formula	theory	interface energy [J/m²]
NbZn3/ZnS(001) interface	ML-r2SCAN	1.03